Rough figures, taken from calculations and perturbed at random

{"formula": "zircon-type HfO4Si", "case": "N_O–N_O", "xc": "approximate hybrid DFT (HSE06)", "remark": "the host may rearrange around N_O–N_O(+3)", "(3+/2+) charge transition level below the CBM [eV]": 6.38}
{"formula": "cubic AsGa", "case": "N_As–N_As", "xc": "approximate hybrid DFT (HSE06)", "remark": "at or just beyond a band edge in HSE06", "(0/2-) charge transition level below the CBM [eV]": -0.04}
{"formula": "alpha-quartz O2Si", "sg": "P3221", "case": "Sn_Si–H_i", "xc": "approximate hybrid DFT (HSE06)", "(+/0) charge transition level below the CBM [eV]": 3.33}
{"formula": "alpha-Al2O3", "sg": "R-3c", "case": "Ge on Al's site next to a vacancy of Al", "xc": "approximate hybrid DFT (HSE06)", "remark": "Ge_Al–v_Al can rearrange into a lower defect", "(+/0) charge transition level below the CBM [eV]": 7.14}